Surrogate-model predictions for materials that may not exist:

ML-r2SCAN and HSE06 predicts that ordered Sr0.75Ca0.25O (space group No. 139) has a static dielectric constant of 21.8.
ML-r2SCANh gives WCr3MgRbS9 (space group No. 188) a static dielectric constant of 9.3.
ML-r2SCAN gives TaLaLiKO5 (space group No. 129) a static dielectric constant of 15.4.
ML-r2SCAN and r2SCAN+rVV10 gives GaCd2CsTe4 (space group No. 121) a static dielectric constant of 10.4.
ML-r2SCAN and r2SCAN+rVV10 gives Cu4Al3Rb9Te4S16 (space group No. 11) a static dielectric constant of 8.1.
ML-r2SCAN and r2SCAN+rVV10 predicts that ordered BaS0.8Se0.2 (space group No. 71) has a static dielectric constant of 12.4.
ML-HSE06 gives Ge2Al2As4O13 (space group No. 32) a static dielectric constant of 6.14.
ML-PBEsol+U gives Sn3Lu4O12 (space group No. 2) a static dielectric constant of 16.3.